Estimates, from a fitted model

Columns: ML-estimated Poisson's ratio; ML-estimated volume modulus [gigapascals]; ML-estimated thermal conductivity [W/(cm K)]; ML-estimated highest phonon frequency [THz]
MnVNi: 0.29 140 0.17 9.31
NaBr0.8Cl0.2: 0.26 22 0.021 5.05
Ti0.8Ta0.2O0.98: 0.28 210 0.063 18.2
Mo1 Ta1 V1: 0.37 230 0.48 9.18
Dy2 Ga2 O7 Sr1: 0.28 160 0.029 22.0
Ba1 N1: 0.28 32 0.018 30.2
Ti6CuSnTe4: 0.26 80 0.018 8.56
Nb2B3: 0.19 280 0.8 23.4
Al2 C1 Si1: 0.22 130 0.17 21.0
Ba0.42Ni4Sb11.81Ge0.19: 0.26 80 0.12 7.01
Na0.95K0.05F: 0.24 46 0.10 8.40
LaCr6O8: 0.30 150 0.034 18.8
As1 H5: 0.26 5.0 0.035 74.7
In5Ag6: 0.37 68 0.53 4.84
Ba7 O3 V4 Zr6: 0.29 44 0.015 11.8
Co1 Cr1 Os1: 0.27 270 0.26 8.57
K2 Mo3 S12 Te1: 0.28 20 0.012 15.5
Ba0.9Sr0.1O: 0.29 75 0.013 8.09
LaAl0.57Ni4.43: 0.31 130 0.20 9.62
Cu3 Ge1 O4: 0.36 110 0.039 21.6
ZrN0.9009C0.0091: 0.25 230 0.71 15.3
Ba1 C10: 0.23 120 0.49 46.6
Sc0.6Mg0.4: 0.26 51 0.19 7.83
Sr0.3Ba0.7SO4: 0.31 57 0.019 35.7